Calculated results with some random noise added

Calculations on the Cl_S-H_i associate in 2H-WS2 (P63/mmc) with approximate HSE yield a transition level below conduction band (0/-1) of -0.09 eV.
With approximate HSE, we obtain for Hf on Y's site next to Zr on Y's site in cubic Y2O3 (Ia-3) a transition level below conduction band (+2/+1) of 0.74 eV.
With approximate HSE, we obtain for the Si_As-Si_As associate in zinc-blende GaAs a transition level below conduction band (-1/-2) of 1.24 eV.
With approximate HSE, we obtain for S on C's site next to interstitial H in C (Fd-3m) a transition level below conduction band (0/-1) of -0.15 eV.
Calculations on the V_La-V_O associate in hexagonal La2O3 (P-3m1) with approximate HSE yield a transition level below conduction band (-2/-3) of -0.22 eV.